Crystal  Method  Remark  ΦBn [eV]
Ca2N/ML HfS2  ML-r2SCAN+rVV10 with HSE06 band edges  this method failed a lab check  0.17